README: all listed values are machine-learned estimates of what the stated method would give and should not be cited as calculations or measurements. Some random noise has been added.

Method: ML-predicted r2SCAN+rVV10; property: work of separation after relaxation; structure: rock salt-type ZrN(110) covered first with Zr at 2/3 monolayer coverage and then with Cr(110) (remark: this method has passed no lab check, and failed one on pairs that react); value: 3.6 J/m2.
For the relaxed work of separation for Pd(001) deposited over 3.8 Ti atoms per square nanometre on BaO-ended cubic perovskite-type BaTiO3(001) (remark: not checked against measurements), the ML-predicted r2SCAN value is 1.2 J/m2.
The relaxed interfacial work of separation obtained with ML-predicted r2SCAN+rVV10 for the interface between TiN(001) and Ta-ended 211 MAX-type Ta2AlC(0001) containing S at a dose of 9.2e14 cm^-2 (remark: this method has passed no lab check, and failed one on pairs that react) is about 1.5 J/m2.
The entry for the Cr(110)/Ta-ended TaN(0001) (tungsten carbide structure) interface after the addition of H impurities at 9.4e14 cm⁻² (remark: not checked against measurements) records the ML-predicted r2SCAN relaxed adhesion energy (work per area to split the interface, minimized over which surface keeps the impurity) as about 4.5 J/m2.
With the ML-predicted r2SCAN functional, the relaxed work of adhesion for the Al(111)/SnO2(110) (rutile structure) interface with 10.5 atoms/nm² of N (remark: not checked against measurements) works out to 2.42 J/m2.
Property: work of separation (relaxed separated slabs minus the joined interface, per unit area, with the impurity on its preferred side); system: a film of Bi(0001) on Ti2N(101) (anti-rutile structure) with B at 9.7 atoms per nm² at the interface (remark: this method has passed no lab check, and failed one on pairs that react); ML-predicted r2SCAN+rVV10 value: 1.0 J/m².
The entry for the Pd(001)-on-PtCoO2(01-12) (delafossite structure) interface carrying 8.7e14 atoms/cm² of H (remark: this method has passed no lab check, and failed one on pairs that react) records the ML-predicted r2SCAN+rVV10 work of adhesion (energy per area to part the interface into relaxed surfaces, leaving the impurity where the energy is lower) as 1.89 J/m2.
[ML-predicted r2SCAN+rVV10] The relaxed work of separation (impurity left on the energetically preferred surface) for an overlayer of Cd(0001) on B-ended AlB2(0001) (aluminium diboride structure) with an amount of N equivalent to 0.86 ML at the buried interface (remark: this method has passed no lab check, and failed one on pairs that react) is 0.7 J/m2.
Applied to the K(110)/TiAl-ended Ti3AlC(001) (antiperovskite structure) boundary decorated with F at 1.43 monolayer coverage (remark: this method has passed no lab check, and failed one on pairs that react), ML-predicted r2SCAN+rVV10 gives the relaxed separation work (lower of the values for leaving the impurity on the film or on the substrate) as 0.69 J/m².
With the ML-predicted r2SCAN functional, the relaxed work of separation for the interface between In(101) and Hf-ended aluminium diboride-type HfB2(0001) containing 7.8 atoms of C per square nanometre (remark: not checked against measurements) works out to 2.3 J/m².
When Si-ended La2SiO5(010) (X1 oxyorthosilicate structure) coated with Cu(111), with 0.41 ML of H at the boundary (remark: this method failed a lab check: a work of adhesion's change between two substrates) is treated with ML-predicted r2SCAN+rVV10, the relaxed work of separation (cost per unit area of detaching the film, with the impurity on the more favourable face) is about 0.8 J/m2.
Next is the Co(0001)/wolframite-type MgWO4(010) interface after the addition of Cl at a coverage of 0.77 ML (remark: not checked against measurements), where ML-predicted r2SCAN puts the relaxed separation energy per unit area at about 0.2 J/m².
The work of separation (relaxed, with the impurity staying on whichever surface gives the lower energy) obtained with ML-predicted r2SCAN+rVV10 for Pd(001) bonded to ZnO(10-10) (wurtzite structure) with 6.0e14 Ti atoms per square centimetre in between (remark: this method failed a lab check: a work of adhesion's change between two substrates) is 3.5 J/m2.
Modelling Sb(0001) in contact with S-ended Ti2SC(0001) (211 MAX structure) across an interface containing P at a coverage of 0.57 ML (remark: this method has passed no lab check, and failed one on pairs that react) with ML-predicted r2SCAN+rVV10, one finds that the relaxed work of separation (cost per unit area of detaching the film, with the impurity on the more favourable face) is about 0.23 J/m².
As for Rh(001) on orthorhombic perovskite-type LaScO3(100) with O at a dose of 7.7e14 cm^-2 where the two meet (remark: this method failed a lab check: a work of adhesion's change between two substrates), the relaxed separation energy per unit area with ML-predicted r2SCAN+rVV10 comes out at 1.70 J/m2.
In the ML-predicted r2SCAN description of the Al(111)/rock salt-type HfC(110) junction incorporating 9.9e14 Zr atoms per square centimetre (remark: not checked against measurements), the interfacial work of separation is about 3.22 J/m².
We consider a film of Pd(111) on ZrO2(111) (baddeleyite structure) with N at 0.33 monolayer coverage at the interface (remark: this method failed a lab check: a work of adhesion's change between two substrates), for which the ML-predicted r2SCAN+rVV10 relaxed film-substrate work of separation is 0.5 J/m2.
Q: What is the ML-predicted r2SCAN relaxed interfacial work of separation for the Ce(111)/rock salt-type ZrC(001) boundary decorated with 0.83 ML of Zr (remark: not checked against measurements)? A: about 1.9 J/m2.
